We note that Ti₀.₀₆Ta₀.₉₄ has an ML-estimated characteristic Debye temperature of 240 K.
We note that Y₃Pd₂₀Sb₆ has an ML-estimated characteristic Debye temperature of 290 K.